Surrogate-model predictions for possibly hypothetical materials (not simulated directly):

The (211) facet of Li2CdTiTe4 (lithium cadmium titanium telluride) (space group I-42m, No. 121) (from the bulk band edges) was studied in ML-DFT-HSE06, where its VBM depth below vacuum equals 5.8 eV.
Interstitial O in BaLuTeIO7 (space group Pca2_1, No. 29) was studied in ML-DFT-HSE06 (remark: further charges may be stable), where its donor level (+/0) above Ev equals 1.0 eV.
cadmium(II) telluride (CdTe) (space group P6_3mc, No. 186) was studied in ML-DFT-r2SCAN, where its ε∞ (r2SCAN) equals 7.3.
Within ML-DFT-r2SCAN, a neutral vacancy on the Bi sublattice in AlCrBi4AsO13 (space group P-1, No. 2) (Bi-rich) is found to have a formation energy E_f of 6.2 eV.
InTmHfSe4 (indium thulium hafnium selenide) (space group P2/c, No. 13) was studied in ML-r2SCAN+rVV10 (remark: 4f levels left out), where its estimated E_gap equals 0.7 eV.
Within ML-r2SCAN+rVV10 with HSE06 band edges, a MgF2(100) [P4_2/mnm]/InGaAs2(112) [P-4m2] [zincblende (110)] heterostructure is found to have a valence band offset (MgF2 relative to InGaAs2) of -6.5 eV.
Sr2InZn3 (space group Fmmm) was studied in ML-DFT-r2SCAN, where its formation energy per atom equals -0.3 eV atom⁻¹.
the junction between InGaAs (In fraction 0.5) and HgCdSe (Hg fraction 0.3125) on Zn0.5Cd0.5Se(001) was studied in ML-HSE06 + SOC (remark: this method failed a lab check), where its valence band offset (In0.5Ga0.5As relative to Hg0.3125Cd0.6875Se) equals 0.4 eV.